# Machine-learning estimates for materials that may not exist

CuPd<sub>2</sub>AlSe<sub>4</sub> in Pmn2<sub>1</sub> by ML-GW (G0W0 from HSE06) -> predicted band gap 0.63 eV
NaSeF5 in Cc by ML-HSE -> predicted band gap 7.00 eV
SnMoO<sub>4</sub> in Ccc2 by ML-HSE -> predicted band gap 0.80 eV
LaTa3O9 in P42/mcm by ML-HSE -> predicted band gap 3.91 eV
Mg<sub>2</sub>Zr<sub>3</sub>Be<sub>4</sub>S<sub>12</sub> in Cmcm by ML-GW (G0W0 from r2SCAN) -> predicted band gap 2.21 eV
indium oxybromide in Pmmn by ML-HSE -> predicted band gap 3.29 eV
C<sub>13</sub>H<sub>8</sub>BrI<sub>2</sub>NO in P-1 by ML-HSE -> predicted band gap 3.19 eV
AcMgZn<sub>2</sub>Se<sub>5</sub> in P-1 by ML-HSE -> predicted band gap 1.39 eV